{"compound": "Sr2Nb2O7", "space_group": "Fd-3m", "system": "Sr and Nb on each other's sites, charge: 0", "method": "ML-DFT (r2SCAN)", "formation energy of a pair of neighbouring anti-site defects [eV]": 2.0}
{"compound": "CaSnZnH6", "space_group": "P-31c, #163", "system": "Sn and Zn on each other's sites, charge: 0", "method": "ML-DFT (r2SCAN)", "formation energy of a pair of neighbouring anti-site defects [eV]": 1.1}
{"compound": "Lu4HfTi3O14", "space_group": "Cc, #9", "system": "Hf and Lu on each other's sites, charge: 0", "method": "ML-r2SCAN+U", "formation energy of a pair of neighbouring anti-site defects [eV]": 0.3}
{"compound": "Zr2Ir3P9", "space_group": "Cmcm, #63", "system": "P and Ir on each other's sites, charge: 0", "method": "ML-DFT (r2SCAN)", "formation energy of a pair of neighbouring anti-site defects [eV]": 3.2}
{"compound": "Hf9Mo4Ni", "space_group": "P63/mmc", "system": "Mo and Hf on each other's sites, charge: 0", "method": "ML-DFT (r2SCAN)", "formation energy of a pair of neighbouring anti-site defects [eV]": 1.5}
{"compound": "MgZnS2", "space_group": "P-4m2, #115", "system": "Mg and Zn on each other's sites, charge: 0", "method": "ML-r2SCAN+rVV10", "formation energy of a pair of neighbouring anti-site defects [eV]": -0.1}
{"compound": "Al2AsP", "space_group": "I-42d, #122", "system": "As and Al on each other's sites, charge: 0", "method": "ML-DFT (r2SCAN)", "formation energy of a pair of neighbouring anti-site defects [eV]": 3.2}
{"compound": "Cu2Al5", "space_group": "P63/mmc, #194", "system": "Al and Cu on each other's sites, charge: 0", "method": "ML-DFT (r2SCAN)", "formation energy of a pair of neighbouring anti-site defects [eV]": 1.0}
{"compound": "B4C", "space_group": "R-3m", "system": "B and C on each other's sites, charge: 0", "method": "ML-DFT (r2SCAN)", "formation energy of a pair of neighbouring anti-site defects [eV]": -0.1}
{"compound": "Zr2ZnN", "space_group": "P63/mmc, #194", "system": "Zr and Zn on each other's sites, charge: 0", "method": "ML-DFT (r2SCAN)", "formation energy of a pair of neighbouring anti-site defects [eV]": 2.9}
{"compound": "CaHg2Cd3F12", "space_group": "Pmm2, #25", "system": "F and Cd on each other's sites, charge: 0", "method": "ML-DFT (r2SCAN)", "formation energy of a pair of neighbouring anti-site defects [eV]": 3.4}
{"compound": "In3C2", "space_group": "P2/m, #10", "system": "C and In on each other's sites, charge: 0", "method": "ML-DFT (r2SCAN)", "formation energy of a pair of neighbouring anti-site defects [eV]": 3.9}